{"compound": "KTaO3/La0.5Bi0.5YO3 on BaHf0.25Sn0.75O3(001)", "method": "an ML model of a dielectric-dependent hybrid+SOC", "remark": "this method failed a lab check", "ΔEv (first layer relative to the second layer) [eV]": -0.80}